Machine-learning estimates, not calculations

Within ML-predicted hybrid DFT (HSE06), a copper interstitial paired with a nitrogen interstitial (Cu_i–N_i) in elemental silicon (Si) is found to have a pair binding energy (Cu_i (q = +1) + N_i (q = -1) ⇌ (Cu_i–N_i) (q = 0), energy released on pairing) of 1.48 eV.
Magnesium at a substitutional site paired with a chlorine interstitial (Mg_C–Cl_i) in carbon (C) [Fd-3m, cubic] was studied in ML-predicted hybrid DFT (HSE06), where its pair binding energy (neutral defects, energy released on pairing) equals 4.92 eV.
Within ML-predicted hybrid DFT (HSE06), substitutional carbon on the oxygen site paired with substitutional cadmium on the yttrium site (C_O–Cd_Y) in cubic yttrium(III) oxide is found to have a pair binding energy (Fermi energy at mid-gap, energy released on pairing) of 2.76 eV.
Be on Hf's site next to N on O's site in monoclinic HfO2 [P21/c] was studied in ML-estimated hybrid DFT (HSE06), where its pair binding energy (Be_Hf (q = -2) + N_O (q = +2) ⇌ (Be_Hf–N_O) (q = 0), energy released on pairing) equals 2.54 eV.
Substitutional indium on the tin site paired with substitutional magnesium on the tin site (In_Sn–Mg_Sn) in rutile stannic oxide was studied in ML-hybrid DFT (HSE06), where its pair binding energy (In_Sn (q = 0) + Mg_Sn (q = 0) ⇌ (In_Sn–Mg_Sn) (q = 0), energy released on pairing) equals 1.04 eV.
Substitutional calcium on the gallium site paired with substitutional tin on the gallium site (Ca_Ga–Sn_Ga) in gallium(III) arsenide (GaAs) was studied in ML-predicted hybrid DFT (HSE06), where its pair binding energy (Ca_Ga (q = -1) + Sn_Ga (q = +1) ⇌ (Ca_Ga–Sn_Ga) (q = 0), energy released on pairing) equals 0.26 eV.
Within surrogate hybrid DFT (HSE06), substitutional lithium on the gallium site paired with a gallium-site vacancy (Li_Ga–V_Ga) in gallium(III) nitride (GaN) is found to have a pair binding energy (Li_Ga (q = 0) + V_Ga (q = +1) ⇌ (Li_Ga–V_Ga) (q = +1), energy released on pairing) of 1.85 eV.
Within ML-hybrid DFT (HSE06), N on O's site next to Na on Zr's site in monoclinic ZrO2 [P21/c] is found to have a pair binding energy (N_O (q = +5) + Na_Zr (q = -1) ⇌ (N_O–Na_Zr) (q = +4), energy released on pairing) of 3 eV.